Approximate values: calculated results with some random noise added.

At the approximate HSE06 level, the binding energy Eb (positive means attraction) for neutral pair from neutral constituents for a boron–antimony defect pair (B_Si–Sb_Si) in Si is 1.99 eV.
Our approximate HSE06 estimate of the (2+/+) charge transition level above the VBM for an arsenic–calcium defect pair (As_N–Ca_Ga) in gallium nitride GaN (remark: As_N–Ca_Ga can rearrange into a lower defect) is 0.6 eV.
Within the approximate HSE06 approximation, the E(Ge site, 1st atomic layer of Ge) − E(main interface site) for an interfacial Tl_Ge or Tl_Si defect in the Ge/Si(111) heterostructure (1.95×10¹⁴ atoms/cm²) takes the value 0.07 eV.
The value we adopt for the approximate HSE06 binding energy Eb (positive means attraction) for neutral pair from neutral constituents of a germanium–magnesium defect pair (Ge_Al–Mg_Al) in alpha-Al2O3 (R-3c) is about 5.54 eV.
Property: binding energy Eb (positive means attraction) for C_O⁰ + Mg_Al⁻ -> (C_O–Mg_Al)⁻; system: a carbon–magnesium defect pair (C_O–Mg_Al) in sapphire (Al2O3); approximate HSE06 value: 0.00 eV.
Within the approximate HSE06 approximation, the binding energy Eb (positive means attraction) for neutral pair from neutral constituents for a titanium–fluorine defect pair (Ti_Hf–F_i) in monoclinic HfO2 (P2_1/c) (remark: the host may rearrange around Ti_Hf–F_i(0); Ti_Hf–F_i can rearrange into a lower defect; the host may rearrange around F_i(0); F_i can rearrange into a lower defect) takes the value about 0.02 eV.
Within the approximate r2SCAN approximation, the Em (3D, upper bound) for N migration by the vacancy mechanism in ZrO2 (P21/c, monoclinic, on O's site, paired with a vacancy of O, charge +1) takes the value about 2.56 eV.
In approximate r2SCAN, the E_seg per defect associated with the Σ11(113) Cu GB co-doped with C at the large-volume substitutional site and O at interstitial position 1 is about -0.71 eV.
With the approximate HSE06 functional, the (-/2-) charge transition level above the VBM for Ca on Ga's site next to Li on Ga's site in β-Ga2O3 (C2/m) works out to 2.2 eV.
The approximate HSE06 result for the E_seg (from bulk Si) of substitutional As on the Si site at the GaP/Si(001) interface (1.69×10¹⁴ atoms/cm²) is -0.08 eV.
Within the approximate r²SCAN+rVV10 approximation, the ideal work of separation (W_sep) for Fe4N (100)/CuBSe2 (101) (remark: this method failed a lab check: work of separation) takes the value about 2.6 J m-2.
For reference, the approximate r²SCAN+rVV10 with HSE06 band edges conduction-band offset (top layer minus the bottom layer) for PtSe2 on TiNBr is 0.9 eV.
